ML-HSE06 + SOC predicts that the junction between Si1−xGex (x = 0.21875) and Si1−xGex (x = 0.9375), coherently strained to (001)-oriented Ge0.9Sn0.1 (remark: this method failed a lab check) has a hole barrier from the first layer into the second of -0.35 eV. ML-HSE06 + SOC predicts that the junction between InxAl1−xAs (x = 0.875) and In0.4375Ga0.5625As0.5Sb0.5, coherently strained to (110)-oriented Ge (remark: this method failed a lab check) has a hole barrier from the first layer into the second of -0.54 eV. ML-HSE06 + SOC predicts that the junction between GaAs1−xPx (x = 0.8125) and AlAs1−xPx (x = 0.25), coherently strained to (110)-oriented GaAs (remark: this method failed a lab check) has a hole barrier from the first layer into the second of 0.41 eV. ML-HSE06 + SOC gives the junction between ZnO and InxAl1−xN (x = 0.25), coherently strained to (10−10)-oriented GaN (remark: this method failed a lab check) a hole barrier from the first layer into the second of 0.28 eV. ML-HSE06 + SOC gives ZnSe0.25Te0.75/GaSb on GaSb(110) (remark: this method failed a lab check) a hole barrier from the first layer into the second of -0.88 eV. ML-HSE06 + SOC gives the junction between InxGa1−xAs (x = 0.75) and In0.5Ga0.5As0.5Sb0.5, coherently strained to (001)-oriented Zn0.625Cd0.375Se (remark: this method failed a lab check) a hole barrier from the first layer into the second of -0.51 eV. ML-HSE06 + SOC predicts that the junction between HgxMg1−xTe (x = 0.5) and InSb, coherently strained to (001)-oriented InAs (remark: this method failed a lab check) has a hole barrier from the first layer into the second of -0.84 eV. ML-HSE06 + SOC predicts that AlP0.375Sb0.625/In0.75Al0.25As on InP(001) (remark: this method failed a lab check) has a hole barrier from the first layer into the second of 0.10 eV. ML-HSE06 + SOC gives the junction between Zn0.5625Cd0.4375S0.6875Se0.3125 and Si1−xGex (x = 0.125), coherently strained to (001)-oriented ZnSe (remark: this method failed a lab check) a hole barrier from the first layer into the second of -1.20 eV. ML-HSE06 + SOC gives In0.6875Al0.1875Ga0.125P/Al0.625Ga0.375As0.875P0.125 on GaAs(001) (remark: this method failed a lab check) a hole barrier from the first layer into the second of -0.13 eV. ML-HSE06 + SOC gives the junction between Al0.4375Ga0.5625As0.4375P0.5625 and In0.75Ga0.25P0.75Sb0.25, coherently strained to (001)-oriented GaAs (remark: this method failed a lab check) a hole barrier from the first layer into the second of -0.73 eV. ML-HSE06 + SOC predicts that the junction between Al0.3125Ga0.6875As0.75P0.25 and Si1−xGex (x = 0.84375), coherently strained to (110)-oriented GaAs (remark: this method failed a lab check) has a hole barrier from the first layer into the second of -0.76 eV.